V2Pd20Rh5Au3 (space group P21/m) by ML-DFT (r2SCAN) -> incompressibility 192 GPa
BiTe2S6 (space group #9) by ML-vdW-DF-cx -> predicted energy band gap 0.43 eV
Ca4Ta2O9 (space group P21/c), O vacancy by ML-DFT (r2SCAN) (remark: further charges may be stable) -> trap level Et − Ev (1+/0) 4.46 eV
amorphous Al70Co30 oxide by ML-r²SCAN with HSE06's shift (remark: a learned potential made the glass; this method failed a lab check) -> predicted Tauc bandgap Eg 4.17 eV